Crystal	Theory	Schottky barrier height for electrons [eV]
β-YF3-type YF₃(001) covered by Pt(001)	ML-r²SCAN+rVV10 with HSE06 band edges	5.38
spinel-type ZnAl₂O₄(001) covered by Pd(111)	ML-r²SCAN+rVV10 with HSE06 band edges	3.15
Si-terminated X1 oxyorthosilicate-type La₂SiO₅(010) covered by CuPd(110)	ML-r²SCAN+rVV10 with HSE06 band edges	2.69
scheelite-type SrMoO₄(001) covered by TiAl(101)	ML-r²SCAN+rVV10 with HSE06 band edges	0.60
TiN(001) on GaPO4(01−12) (berlinite structure)	ML-r²SCAN+rVV10 with HSE06 band edges	1.82
lithiophosphate-type Li₃PO₄(010) covered by AgMg(110)	ML-r²SCAN+rVV10 with HSE06 band edges	3.51
rhombohedral trifluoride-type AlF₃(01−12) covered by Zr(0001)	ML-r²SCAN+rVV10 with HSE06 band edges	2.73
scheelite-type CaMoO₄(112) covered by Cu₃Au(111)	ML-r²SCAN+rVV10 with HSE06 band edges	0.84
X1 oxyorthosilicate-type La₂SiO₅(100) covered by CuZn(110)	ML-r²SCAN+rVV10 with HSE06 band edges	2.75
B-type pentoxide-type Nb₂O₅(111) covered by CuZn(110)	ML-r²SCAN+rVV10 with HSE06 band edges	0.49
rock salt-type ScN(001) covered by Al(001)	ML-r²SCAN+rVV10 with HSE06 band edges	-0.41
B-type pentoxide-type Nb₂O₅(110) covered by NiAl(110)	ML-r²SCAN+rVV10 with HSE06 band edges	0.69